Approximate values from a learned model (not first-principles results).

Within ML-DFT-r2SCAN, BaNb2V2O11 [R-3m] is found to have a hole mass of 2.4 m_e.
Within ML-r2SCAN+U+rVV10, CsSrCrCl6 [P312] is found to have a hole mass of 17 m_e.
Ba2Y2Ge4O13 [C2/c, No. 15] was studied in ML-DFT-r2SCAN, where its hole mass equals 11 m_e.
Zr2VO9 [P21, No. 4] was studied in ML-r2SCAN+U+rVV10, where its hole mass equals 8 m_e.
Within ML-DFT-r2SCAN, ordered Na1.5K0.5O [Ibam, No. 72] is found to have a hole mass of 6 m_e.
Within ML-DFT-r2SCAN, CsCdRhF6 [Imma, No. 74] is found to have a hole mass of 5 m_e.
Y2CoAlO6 [P21/c, No. 14] was studied in ML-r2SCAN+U, where its hole mass equals 5 m_e.
Cs2LiLuCl6 [Fm-3m] was studied in ML-r2SCAN+rVV10, where its hole mass equals 2.0 m_e.
Within ML-DFT-r2SCAN, K4FeGeTe3Se [R3m, No. 160] is found to have a hole mass of 4 m_e.
manganese tellurite (MnTeO3) [Pnma, No. 62] was studied in ML-DFT-r2SCAN, where its hole mass equals 3 m_e.
Rb3Ba2Ca2NbO9 [P-4m2] was studied in ML-DFT-r2SCAN, where its hole mass equals 2.9 m_e.
Within ML-DFT-r2SCAN, Na7Ga3O8 [P-1, No. 2] is found to have a hole mass of 16 m_e.
RaSrSc2In2O8 [P321, No. 150] was studied in ML-DFT-r2SCAN, where its hole mass equals 4 m_e.
Mg2CoH7 [R-3m, No. 166] was studied in ML-DFT-r2SCAN, where its hole mass equals 5 m_e.
Within ML-r2SCAN+rVV10, (H3O)Sc(H5O2)F5·2H2O [Pc, No. 7] is found to have a hole mass of 12 m_e.
CaAl2SiO6 [C2/c, No. 15] was studied in ML-DFT-r2SCAN, where its hole mass equals 4 m_e.
Within ML-r2SCAN+rVV10, Ba3Ag2Te4 [C2/m, No. 12] is found to have a hole mass of 0.6 m_e.
SrPbBr4 [P2/m] was studied in ML-r2SCAN+rVV10, where its hole mass equals 1.4 m_e.
Within ML-r2SCAN+U+rVV10, Sr2CuCl6 [P21/c, No. 14] is found to have a hole mass of 11 m_e.
Within ML-r2SCAN+rVV10, HgAs2O2F8 [P-1] is found to have a hole mass of 8 m_e.
K2Zr2Al3Bi2SbRh2 [Cc, No. 9] was studied in ML-DFT-r2SCAN, where its hole mass equals 0.6 m_e.
Within ML-r2SCAN+rVV10, Ba4AsCl5 [C2/m] is found to have a hole mass of 2.3 m_e.
NdAlGe2O7 [P21/c, No. 14] was studied in ML-DFT-r2SCAN, where its hole mass equals 5 m_e.
Within ML-r2SCAN+U, Ti4Cu2MoO13 [P2/m] is found to have a hole mass of 4 m_e.